crystal & space group & functional & spacing between the uppermost valence band and the next one of like spin [eV] \\
\hline
Ca$_{2}$MoO$_{9}$P$_{2}$ & Cc & ML-r2SCAN+U & 0.016 \\
BaZnCoAs$_{2}$O$_{8}$ & P$\bar{1}$ & ML-r2SCAN+U & 0.018 \\
Mg4CoO5 & P3m1 & ML-r2SCAN+U & 0.008 \\
Rb$_{2}$CaCoF$_{6}$ (rubidium calcium cobalt fluoride) & Fm$\bar{3}$m & ML-r2SCAN+U & 0.002 \\
NaSr$_{2}$EuF$_{8}$ (sodium strontium europium fluoride) & P$\bar{1}$ & ML-r2SCAN & 0.013 \\
SrU2S5 & P21/c & ML-r2SCAN & 0.001 \\
Si$_{14}$H$_{14}$B$_{2}$CuN$_{2}$O$_{8}$S$_{4}$ & P$\bar{1}$ & ML-r2SCAN+rVV10 & 0.155 \\
C$_{12}$H$_{8}$MnS$_{2}$O$_{4}$ & P$\bar{1}$ & ML-r2SCAN+rVV10 & 0.129 \\